## Ba3GaGe [Fmmm]
ML-r2SCAN meta-GGA results
Fermi-level density of states: 0.462 per eV per atom

## SRh2Ga9 [P6/mmm, hexagonal]
ML-r2SCAN meta-GGA results
Fermi-level density of states: 0.220 per eV per atom

## Sr3In2Ga4 [C2/m]
ML-r2SCAN meta-GGA results
Fermi-level density of states: 0.369 per eV per atom

## TlScInO2 [R-3m, rhombohedral]
ML-r2SCAN meta-GGA results
Fermi-level density of states: 0.174 per eV per atom

## Ba3NbIn3 [Pm, monoclinic]
ML-r2SCAN meta-GGA results
Fermi-level density of states: 0.653 per eV per atom

## BaNi4P2 [R-3m, rhombohedral]
ML-r2SCAN meta-GGA results
Fermi-level density of states: 0.626 per eV per atom

## Ca6Si2Cd [Immm, orthorhombic]
ML-r2SCAN meta-GGA results
Fermi-level density of states: 0.493 per eV per atom

## V3Mn3Au2 [R3m]
ML-r2SCAN meta-GGA results
Fermi-level density of states: 0.494 per eV per atom